Machine-learning estimates for real and hypothetical materials

[ML-r2SCAN meta-GGA] CuCo2Cr (space group #123): intensity reflection coefficient at 550 nm = 64.4 %
[ML-r2SCAN meta-GGA] Cu2LaCa (space group #38): intensity reflection coefficient at 550 nm = 56.0 %
[ML-r2SCAN+U] NdBiN2 (space group P4/mmm): intensity reflection coefficient at 550 nm = 33.7 %
[ML-r2SCAN meta-GGA] MgScGe2 (space group #63): intensity reflection coefficient at 550 nm = 54.4 %
[ML-r2SCAN meta-GGA] BaSr5Ca6Co9Ni (space group Pc): intensity reflection coefficient at 550 nm = 49.1 %
[ML-r2SCAN meta-GGA] ZnNi2Ba2 (space group #15): intensity reflection coefficient at 550 nm = 53.1 %
[ML-r2SCAN meta-GGA] Pt3Pd2Nb3 (space group #71): intensity reflection coefficient at 550 nm = 58.5 %
[ML-r2SCAN meta-GGA] Zn2Ba3Si2 (space group #12): intensity reflection coefficient at 550 nm = 42.1 %
[ML-r2SCAN meta-GGA] Sn5La4Si2 (space group #10): intensity reflection coefficient at 550 nm = 52.5 %
[ML-r2SCAN meta-GGA] Al9La2Sr (space group #166): intensity reflection coefficient at 550 nm = 66.0 %
[ML-r2SCAN meta-GGA] Hf4Zr2Pd3 (space group #12): intensity reflection coefficient at 550 nm = 57.8 %
[ML-r2SCAN meta-GGA] ScMn5Mo6 (space group Immm): intensity reflection coefficient at 550 nm = 58.8 %
[ML-r2SCAN meta-GGA] Ir3RhFe (space group #2): intensity reflection coefficient at 550 nm = 71.7 %
[ML-r2SCAN meta-GGA] GaSr (space group #194): intensity reflection coefficient at 550 nm = 52.0 %
[ML-r2SCAN meta-GGA] Mo6DySi6 (space group #12): intensity reflection coefficient at 550 nm = 49.8 %
[ML-r2SCAN meta-GGA] GaSr2P (space group #8): intensity reflection coefficient at 550 nm = 33.1 %